# Properties predicted by machine learning

- Ag1 Al2 F7 [No. 2], (1-11) slab, from the bulk band edges: ML-r2SCAN ionization potential 7.80 eV
- Mg1 N6 Si2 Sr4 [No. 70], nitrogen monovacancy, at the allowed chemical potentials that minimize its formation energy: ML-r2SCAN with HSE06 band edges (remark: further charges may be stable) formation energy with Fermi level in mid gap 0.67 eV
- CsCuBeS2 [Cmme], Ni on Cu's site: ML-DD-RSH-CAM (remark: further charges may be stable) transition level above valence band (0/-1) 3.63 eV
- In0.125Ga0.875As/In0.0625Al0.9375As heterostructure, (001) orientation, at the in-plane lattice constant of InP: ML-HSE06 + SOC (remark: this method failed a lab check) electron barrier from the first layer into the second 0.54 eV
- YRh2 on Ge(110): ML-r2SCAN interface energy -0.03 J/m²
- FePaAs2N6 [C2/c]: ML-r2SCAN mean electron effective mass 7.2 electron masses
- In0.6875Al0.3125P/In0.25Al0.3125Ga0.4375Sb heterostructure, (001) orientation, at the in-plane lattice constant of Al0.0625Ga0.9375Sb: ML-HSE06 + SOC (remark: this method failed a lab check) hole barrier from the first layer into the second -0.83 eV
- Mo1 O4 Sr2 [No. 139]: ML-r2SCAN shear modulus 72 GPa
- Mg1 O32 Si8 Zn15 [No. 1], (010) slab: ML-r2SCAN surface energy 0.96 J/m²
- B2 Pd5 Ta1 [No. 123], (112) slab: ML-r2SCAN adsorption energy of C by r2SCAN 2.38 eV
- Be4 Li1 P3 [No. 166], (01-15) slab: ML-r2SCAN ionization potential 4.38 eV
- LiRhGeSe4 [Imma]: ML-r2SCAN mean lattice thermal conductivity with one isotope of each element at 300 K by the Boltzmann equation in r2SCAN 7.4 W/(m K)
- Au1 Ge3 Te4 Y8 [No. 166], Au_Ge–Ge_Au double antisite, charge: 0: ML-r2SCAN energy to exchange two nearby atoms 0.30 eV
- amorphous As16Ga42Te38W4: ML-r2SCAN+rVV10 (remark: a learned potential made the glass) density 5.55 g/cm³
- Al6 O12 Te1 [No. 58], (211) slab: ML-r2SCAN ionization potential 7.07 eV
- As28 Ga21 In3 Si19 [No. 1], substitutional nickel on the gallium site: ML-r2SCAN with HSE06 band edges (remark: further charges may be stable) transition level above valence band (0/-1) 0.33 eV